Calculated results with some random noise added

Q: What does approximate HSE06 give for the Lu-on-Hf substitution directly beside substitutional Si on the Hf site in baddeleyite-type HfO2 (remark: some electrons of Lu_Hf–Si_Hf(-2) may be the host's own)?
A: The binding energy of the -2 complex is -0.05 eV.

Task: estimate the approximate HSE06 result for a complex of Be on the Ga site and a Li atom at an interstitial site in β-Ga2O3 in C2/m.
Answer: binding energy (attraction positive) for Be_Ga(0) + Li_i(+1) → Be_Ga–Li_i(+1) 0.3 eV

Q: What does approximate HSE06 give for the nearest-neighbour pair of the O vacancy and one Si atom in place of a host Al atom in rhombohedral LaAlO3?
A: The fixed-charge binding energy (q = +3) is 0.03 eV.

Task: estimate the approximate HSE06 result for the V_O-V_O pair in InGaZnO4 in P2/m (an ordered alloy).
Answer: neutral complex dissociation energy 0.56 eV

Task: estimate the approximate HSE06 result for the Se_S-Ti_Mo complex in bulk 2H-MoS2.
Answer: reaction energy gain for Se_S(0) + Ti_Mo(-2) → Se_S–Ti_Mo(-2) -0.05 eV

Task: estimate the approximate HSE06 result for C occupying one N site as a nearest neighbour of Si occupying one B site in BN in F-43m.
Answer: binding energy evaluated at the conduction band's bottom 1.3 eV

Q: What does approximate HSE06 give for a nearest-neighbor pair of a missing As atom and a Te atom occupying an As site in zinc-blende AlAs in F-43m (remark: Te_As–v_As can rearrange into a lower defect)?
A: The neutral-state association energy is 1.42 eV.

Task: estimate the approximate HSE06 result for B on Ga's site next to Mg on Ga's site in zinc-blende GaAs in F-43m.
Answer: binding energy in the neutral charge state -0.58 eV

Q: What does approximate HSE06 give for Nb on W's site next to interstitial H in bulk 2H-WSe2?
A: The binding energy in the neutral charge state is 1.27 eV.

Q: What does approximate HSE06 give for Mg occupying one Ga site as a nearest neighbour of Mg substituting for Ga in zinc-blende GaP?
A: The charge-neutral pair binding energy is 0.29 eV.

Task: estimate the approximate HSE06 result for the F_i-F_i complex in zinc-blende SiGe in F-43m (an ordered alloy) (remark: F_i–F_i(0) can rearrange into a lower defect; F_i(+1) can rearrange into a lower defect; F_i can rearrange into a lower defect).
Answer: energy released by the reaction F_i(-1) + F_i(+1) → F_i–F_i(0) 1.36 eV

Q: What does approximate HSE06 give for the first-neighbour pair formed by F on the O sublattice and an empty O lattice site in quartz (SiO2) in P3221?
A: The pair binding energy at total charge +1 is 0.27 eV.

Q: What does approximate HSE06 give for La on Zr's site next to Mg on Hf's site in Hf0.5Zr0.5O2 in hafnia's polar orthorhombic form, with Hf and Zr in alternate (001) planes?
A: The energy lowering upon pairing, La_Zr(-1) + Mg_Hf(-2) → La_Zr–Mg_Hf(-3) is -0.23 eV.

Task: estimate the approximate HSE06 result for a N atom occupying a Si site beside an Au_Si substitution in diamond cubic Si in Fd-3m.
Answer: complex binding energy, Au_Si(0) + N_Si(0) → Au_Si–N_Si(0) 1.61 eV

Task: estimate the approximate HSE06 result for a nearest-neighbor pair of a Hf_Al substitution and fluorine on the oxygen site in θ-Al2O3 in C2/m.
Answer: complex binding energy for total charge -1 1.86 eV

Task: estimate the approximate HSE06 result for aluminum at a germanium site paired with carbon substituting for germanium in diamond-cubic Ge.
Answer: binding energy (positive if they attract) (Fermi level at the conduction band's bottom) 0.4 eV

Q: What does approximate HSE06 give for a complex of a vacant O site and a V_Si vacancy in hafnon, HfSiO4 (remark: the host may rearrange around v_O–v_Si(-4); v_O–v_Si(-4) may not be converged; v_O–v_Si can rearrange into a lower defect; some electrons of v_O(-3) may be the host's own; v_Si(-4) may not be converged; v_Si can rearrange into a lower defect)?
A: The pair binding energy for a Fermi level at the conduction band's bottom is -2.92 eV.

Q: What does approximate HSE06 give for S on N's site next to Sc on Al's site in wurtzite AlN in P63mc?
A: The binding energy with pair and constituents neutral is 0.38 eV.

Task: estimate the approximate HSE06 result for the C_Ga substitutional defect immediately neighbouring Fe substituting for Ga in wurtzite GaN.
Answer: binding energy for all-neutral constituents 1.68 eV

Q: What does approximate HSE06 give for a Be_B substitution beside As replacing a B atom in zinc-blende BAs?
A: The binding energy when E_F lies at the valence band's top is 0.78 eV.

Task: estimate the approximate HSE06 result for Ga on Si's site next to interstitial C in 4H-SiC.
Answer: equilibrium binding energy at the valence band's top 1.44 eV

Task: estimate the approximate HSE06 result for a nearest-neighbor pair of gallium substituting for germanium and gallium substituting for germanium in rutile GeO2.
Answer: E_B (neutral) 0.29 eV

Q: What does approximate HSE06 give for Mo on the In sublattice in the first coordination shell of interstitial H in bixbyite In2O3?
A: The association energy for Mo_In(+2) + H_i(+1) → Mo_In–H_i(+3) is -0.56 eV.

Task: estimate the approximate HSE06 result for Ga at a site normally held by Sb as a nearest neighbour of substitutional Ga on the Sb site in GaSb-I (remark: Ga_Sb(0) may not be converged).
Answer: binding energy for all-neutral constituents -0.23 eV

Q: What does approximate HSE06 give for the Zr_Sc-V_O complex in cubic Sc2O3 in Ia-3?
A: The charge-conserving binding energy for Zr_Sc(0) + v_O(0) → Zr_Sc–v_O(0) is 0.31 eV.

Q: What does approximate HSE06 give for Te occupying one As site and the C-on-As substitution side by side in CuAu-I ordered InGaAs2 in P-4m2 (an ordered alloy)?
A: The reaction energy gain for C_As(-1) + Te_As(+1) → C_As–Te_As(0) is 0.64 eV.

Q: What does approximate HSE06 give for the 1NN complex of P at a site normally held by Si with substitutional P on the Si site in β-Si3N4 (remark: some electrons of P_Si–P_Si(-4) may be the host's own; P_Si–P_Si(-4) may not be converged; some electrons of P_Si(-3) may be the host's own)?
A: The complex binding energy, P_Si(-3) + P_Si(-1) → P_Si–P_Si(-4) is -0.69 eV.

Q: What does approximate HSE06 give for F on O's site next to a vacancy of O in zircon, ZrSiO4?
A: The pair binding energy at total charge +1 is 0.12 eV.

Q: What does approximate HSE06 give for the nearest-neighbour pair of a single O vacancy and Y occupying one Sn site in alpha-SnO (remark: Y_Sn–v_O(+3) has rearranged away from the named sites)?
A: The binding energy (positive if they attract) (Y_Sn(+1) + v_O(+2) → Y_Sn–v_O(+3)) is -0.32 eV.

Q: What does approximate HSE06 give for the Nb_Sn-V_Sn pair in rutile SnO2 in P42/mnm (remark: Nb_Sn–v_Sn can rearrange into a lower defect; v_Sn(-4) may not be converged; v_Sn can rearrange into a lower defect)?
A: The binding energy of the -3 complex is 3.18 eV.

Task: estimate the approximate HSE06 result for an Al_Zn substitution paired with Ga on the Zn site in wurtzite ZnO.
Answer: equilibrium binding energy at the valence band's top -0.97 eV

Task: estimate the approximate HSE06 result for a vacancy of Te next to a vacancy of Zn in zinc-blende ZnTe (remark: v_Te can rearrange into a lower defect).
Answer: energy released by the reaction v_Te(0) + v_Zn(-2) → v_Te–v_Zn(-2) 0.74 eV